compound, space group, system, functional, remark, result
B₁₄CsSc₁₉, I4/m, -, ML-r2SCAN meta-GGA, -, modulus of rigidity 48 GPa
Ba₁₂Bi₁₅Ge₆SbZr₂, P31m, -, ML-r2SCAN+rVV10, -, enthalpy of formation -0.8 eV/atom
Bi12SnO20, I23, "interstitial H, in the growth that favours it most", ML-r2SCAN with HSE06 band edges, further charges may be stable, defect formation energy at mid-gap 0.2 eV
AlGeSe, R3̄m, -, "ML-r2SCAN+rVV10, without spin-orbit coupling, averaged at 300 K, over all directions", -, mean hole effective mass mh* 0.4 m₀
LiZnCuO4, P3121, -, ML-r2SCAN+U, -, modulus of rigidity 38 GPa
ordered Ba₄.₅Sr₁.₅Mg₇, R3̄m, "Mg–Ba antisite pair, charge: 0", ML-r2SCAN meta-GGA, -, energy required to interchange two atoms on nearby lattice sites 0.6 eV
Al₂Cs₃In₃O₁₀Rb₂, P1, -, ML-r2SCAN+U, -, electron effective mass 0.4 m₀
"amorphous tantalum lanthanum yttrium oxide (La/(Ta+La+Y) = 0.15, Y/(Ta+La+Y) = 0.07)", -, -, ML-r2SCAN+rVV10, a learned potential made the glass, formation energy -3.2 eV/atom
Rh(111) on top of orthorhombic perovskite-type NaTaO₃(001), -, -, ML-r2SCAN+rVV10 with HSE06 band edges, -, n-SBH 0.7 eV
film of a-Ho₂O₃ on InGaSb₂, -, -, ML-r2SCAN with hybrid band edges, a learned potential made the glass; this method failed a lab check; 4f levels left out, "conduction band offset (CBO, barrier for electrons) 2.6 eV"
TiWCo6, Pmm2, -, ML-r2SCAN meta-GGA, -, enthalpy of formation 0.0 eV/atom
a-HfSiO₄/crystalline W₃AlN₄ interface, -, -, ML-r2SCAN meta-GGA, a learned potential made the glass, W_sep (unrelaxed) 1.3 J m⁻²